Machine-learning estimates, not calculations

{"compound": "tetragonal CuAu(110) on cubic Ge(100)", "method": "ML-predicted r2SCAN+rVV10", "remark": "this method failed a lab check: work of separation", "work of separation [J m-2]": 2.46}